{"formula": "orthorhombic IrAl3(1 0 0) surface", "sg": "Pnma, orthorhombic", "xc": "ML-r2SCAN meta-GGA", "surface formation energy [J m-2]": 1.54}
{"formula": "triclinic Rb2La2V2SiS2O17", "sg": "P-1, triclinic", "case": "300 K", "xc": "ML-r2SCAN meta-GGA", "lattice contribution to thermal conductivity in the isotopically pure limit [W/(m K)]": 0.94}
{"formula": "junction between In0.125Al0.625Ga0.25As and Ga0.8125In0.1875As, pseudomorphic on GaAs0.1875Sb0.8125(001)", "xc": "ML-HSE06 + SOC", "remark": "this method failed a lab check", "VBO (In0.125Al0.625Ga0.25As − In0.1875Ga0.8125As) [eV]": -0.31}
{"formula": "orthorhombic Cu2Mn3Se4(1 0 0) surface", "sg": "Pna2_1, orthorhombic", "case": "from the bulk band edges", "xc": "ML-HSE06 hybrid DFT", "ionization potential (IP) [eV]": 6.06}
{"formula": "triclinic Gd2Ga7Cu7Pb2O21", "sg": "P-1, triclinic", "case": "Ga antisite on the Cu site (Ga_Cu)", "xc": "ML-HSE06 hybrid DFT", "remark": "further charges may be stable", "(+/0) CTL above the VBM [eV]": 1.51}
{"formula": "S0.37Si0.29Se0.25Ge0.09 glass", "xc": "ML-r2SCAN+D3", "remark": "a learned potential made the glass", "predicted electronic band gap ignoring tail states [eV]": 2.35}
{"formula": "B0.56Mg0.26Al0.18O1.37 glass", "xc": "ML-r2SCAN+rVV10", "remark": "a learned potential made the glass", "ΔEf [eV/atom]": -2.78}
{"formula": "P4mm barium titanate (100) covered by I4/mmm Ba2HfS4(001)", "xc": "ML-r2SCAN+rVV10 with HSE06 band edges", "VBO (Ba2HfS4 − BaTiO3) [eV]": 1.61}
{"formula": "RuZnSn", "sg": "I4/mmm", "case": "neutral Zn vacancy, Zn-rich", "xc": "ML-r2SCAN meta-GGA", "formation energy [eV]": 1.39}
{"formula": "I4/mcm tribarium silicate (112) covered by R3m molybdenum disulfide (0001)", "xc": "ML-r2SCAN+rVV10 with HSE06 band edges", "VBO (MoS2 − Ba3SiO5) [eV]": -0.52}
{"formula": "Ag10W3O14", "sg": "P2", "xc": "ML-r2SCAN+U", "remark": "without LO-TO splitting", "maximum zone-center phonon frequency (no LO-TO splitting) [cm^-1]": 856}
{"formula": "orthorhombic AgScOCl2", "sg": "Pnma, orthorhombic", "xc": "ML-r2SCAN+rVV10", "ΔEf [eV/atom]": -2.19}
{"formula": "tetragonal HoBi2S4F", "sg": "P4/mmm, tetragonal", "case": "300 K", "xc": "ML-r2SCAN meta-GGA", "lattice contribution to thermal conductivity in the isotopically pure limit [W/(m K)]": 2.69}
{"formula": "orthorhombic RbNaSiF6", "sg": "P222, orthorhombic", "xc": "ML-r2SCAN meta-GGA", "mh [m_e]": 29.3}
{"formula": "orthorhombic Mg9Si2Se3S12", "sg": "Fdd2, orthorhombic", "xc": "ML-r2SCAN+rVV10", "isotope-pure κph at T = 300 K, averaged over directions (BTE, r2SCAN) [W/(m K)]": 1.74}
{"formula": "FePt9Sn2", "sg": "P4/mmm", "case": "(001) surface", "xc": "ML-r2SCAN meta-GGA", "r²SCAN adsorption energy of C [eV]": 1.93}